crystal	symmetry	case	theory	remark	result
C12H9BrN4Pt	C2/c	-	ML-r2SCAN+rVV10	-	me* 4.2 m₀
TaK2AsO6	Fm-3m	-	ML-r2SCANh	-	static εr 25.0
Zr4PaGdO12	C2/m	-	ML-r2SCAN+U	-	hole mass 2.41 m₀
crystalline NTiC2 deposited on a-HfO2	-	-	ML-r2SCAN meta-GGA	a learned potential made the glass; this method failed a lab check	effective gate work function φm,eff 4.22 eV
ZnSe(001)–ZrB12 interface	-	-	ML-r2SCAN with HSE06 band edges	this method failed a lab check	Schottky barrier to the conduction band 0.77 eV
Pa2Np4Pu3Na9Te18	P2	-	ML-r2SCAN+rVV10	-	shear elastic modulus 19.1 GPa
I4/mmm MoSi2(101) on P42/mnm TiO2(100)	-	-	ML-r2SCAN+rVV10 with HSE06 band edges	this method failed a lab check	Schottky barrier to the conduction band 0.45 eV
SiO2	P42/mnm	oxygen diffusion via vacancies, ion charge: -2, path: the easiest	ML-HSE06 on a learned potential's paths	-	activation energy for migration 2.11 eV